Estimated by a model fitted to DFT

ML-predicted HSE06 predicts that the silver-nickel pair (Ag_{Al}–Ni_{Al}) in corundum (aluminium oxide) has a binding energy of the complex for neutral defects (energy cost of separating the pair) of 0.84 eV.
ML-predicted HSE06 gives the phosphorus-yttrium pair (P_{O}–Y_{Hf}) in monoclinic hafnium dioxide a binding energy of the complex for neutral defects (energy cost of separating the pair) of 2.59 eV.
ML-estimated HSE06 predicts that the copper-tungsten pair (Cu_{Si}–W_{C}) in β-carborundum has a binding energy of the complex for Cu_{Si}²⁻ + W_{C}⁺ ⇌ (Cu_{Si}–W_{C})⁻ (energy cost of separating the pair) of 3.67 eV.
surrogate HSE06 predicts that the fluorine-tantalum pair (F_{O}–Ta_{Ga}) in indium gallium zinc oxide in P2/m (an ordered alloy) has a binding energy of the complex for F_{O}⁺ + Ta_{Ga}²⁺ + 2 e⁻ ⇌ (F_{O}–Ta_{Ga})⁺ (energy cost of separating the pair) of -0.71 eV.
ML-predicted HSE06 predicts that interstitial N next to interstitial Ni in β-Ga2O3 in C2/m has a binding energy of the complex for N_{i}⁻ + Ni_{i}⁰ ⇌ (N_{i}–Ni_{i})⁻ (energy cost of separating the pair) of 0.7 eV.
ML-HSE06 predicts that the silicon-manganese pair (Si_{As}–Mn_{i}) in gallium(III) arsenide has a binding energy of the complex for Si_{As}⁻ + Mn_{i}⁰ ⇌ (Si_{As}–Mn_{i})⁻ (energy cost of separating the pair) of 0.19 eV.
ML-predicted HSE06 gives In on C's site next to O on C's site in C in Fd-3m a binding energy of the complex for neutral defects (energy cost of separating the pair) of 5.68 eV.
ML-predicted HSE06 gives Ba on Zr's site next to Ga on Zr's site in monoclinic ZrO2 in P21/c a binding energy of the complex for Ba_{Zr}⁰ + Ga_{Zr}⁰ ⇌ (Ba_{Zr}–Ga_{Zr})⁰ (energy cost of separating the pair) of 1.72 eV.
estimated HSE06 gives the vacancy-cobalt pair (V_{P}–Co_{i}) in gallium(III) phosphide a binding energy of the complex for neutral defects (energy cost of separating the pair) of 2.42 eV.
estimated HSE06 predicts that the iodine-aluminum pair (I_{O}–Al_{i}) in rhombohedral perovskite lanthanum aluminum oxide has a binding energy of the complex for I_{O}³⁺ + Al_{i}³⁺ ⇌ (I_{O}–Al_{i})⁶⁺ (energy cost of separating the pair) of -1.18 eV.
estimated HSE06 gives F on O's site next to interstitial Li in rutile SnO2 in P42/mnm a binding energy of the complex for F_{O}⁺ + Li_{i}⁺ ⇌ (F_{O}–Li_{i})²⁺ (energy cost of separating the pair) of -0.34 eV.
ML-HSE06 predicts that the carbon-calcium pair (C_{N}–Ca_{Ga}) in gallium(III) nitride has a binding energy of the complex for neutral defects (energy cost of separating the pair) of 0.76 eV.
ML-HSE06 gives Mg on Ge's site next to interstitial K in alpha-quartz GeO2 in P3121 a binding energy of the complex for Fermi level at the host's own trapped hole's level (energy cost of separating the pair) of -0.11 eV.
ML-HSE06 gives the gallium-nitrogen pair (Ga_{Si}–N_{i}) in elemental silicon a binding energy of the complex for neutral defects (energy cost of separating the pair) of 1.43 eV.
ML-estimated HSE06 gives the aluminum-carbon pair (Al_{Zn}–C_{Zn}) in zinc blende ZnS a binding energy of the complex for neutral defects (energy cost of separating the pair) of 1.15 eV.
estimated HSE06 predicts that Sn on Al's site next to Zr on Al's site in wurtzite AlN in P63mc has a binding energy of the complex for Fermi level at the conduction band minimum (energy cost of separating the pair) of 1.03 eV.
estimated HSE06 predicts that the aluminum-lutetium pair (Al_{In}–Lu_{Ga}) in CuAu-I ordered InGaAs2 (an ordered alloy) has a binding energy of the complex for Fermi level at the valence band maximum (energy cost of separating the pair) of 0.05 eV.
ML-HSE06 gives the yttrium-oxygen pair (Y_{In}–O_{i}) in bixbyite indium sesquioxide in Ia-3 a binding energy of the complex for Y_{In}⁰ + O_{i}²⁻ ⇌ (Y_{In}–O_{i})²⁻ (energy cost of separating the pair) of 0.54 eV.
estimated HSE06 gives the tin-carbon pair (Sn_{Zn}–C_{i}) in zinc(II) oxide a binding energy of the complex for Sn_{Zn}²⁺ + C_{i}²⁺ ⇌ (Sn_{Zn}–C_{i})⁴⁺ (energy cost of separating the pair) of -1.95 eV.
ML-HSE06 gives N on O's site next to Te on O's site in HfZrO4 in Pc (an ordered alloy) a binding energy of the complex for neutral defects (energy cost of separating the pair) of 0.67 eV.
ML-estimated HSE06 gives the magnesium-iron pair (Mg_{Si}–Fe_{i}) in β-trisilicon tetranitride a binding energy of the complex for neutral defects (energy cost of separating the pair) of 5.03 eV.
ML-HSE06 predicts that a complex of zirconium substituting for silicon and the vanadium interstitial in alpha-quartz silicon dioxide in P3221 has a binding energy of the complex for Zr_{Si}⁰ + vanadium_{i}⁺ ⇌ (Zr_{Si}–vanadium_{i})⁺ (energy cost of separating the pair) of 0.4 eV.
ML-HSE06 gives the fluorine-manganese pair (F_{N}–Mn_{i}) in h-boron nitride a binding energy of the complex for F_{N}²⁺ + Mn_{i}²⁺ ⇌ (F_{N}–Mn_{i})⁴⁺ (energy cost of separating the pair) of -3.03 eV.
ML-estimated HSE06 gives the tin-hydrogen pair (Sn_{Sc}–H_{i}) in cubic scandium(III) oxide a binding energy of the complex for Sn_{Sc}⁻ + H_{i}⁻ ⇌ (Sn_{Sc}–H_{i})²⁻ (energy cost of separating the pair) of -0.09 eV.
surrogate HSE06 predicts that the fluorine-sulfur pair (F_{Ge}–S_{Ge}) in germanium has a binding energy of the complex for neutral defects (energy cost of separating the pair) of 2.13 eV.
ML-estimated HSE06 gives the antimony-strontium pair (Sb_{Si}–Sr_{Si}) in zinc blende SiGe (an ordered alloy) a binding energy of the complex for neutral defects (energy cost of separating the pair) of 0.87 eV.